Estimates, from a fitted model

Columns: ML-estimated elastic constant C33 [GPa]; ML-estimated atomic volume [Å³]; ML-estimated modulus of compression [GPa]; ML-estimated heat conductivity [W/m·K]
Tb0.25Er0.75, 78 30.8 42 8.5
B0.8As0.2, 330 9.88 150 78
Cu2Al, 198 12.73 120 123
Ca0.99Nd0.01Mg2, 65 28.8 32 46.1
TbMn2O2Li, 170 12.87 100 3.01
HoCo2O2Ge, 251 12.94 150 8.3
Mg0.063Zr0.0599Ti0.0032Ga0.874N, 316 11.87 180 14.2
SrBr0.2I0.8F, 28.7 25.2 33 1.24